Estimated by a model fitted to DFT

- Mg₂Sn(111)/NdSe₂(102̄) junction: ML-r2SCAN+rVV10 ideal work of separation 0.91 J/m2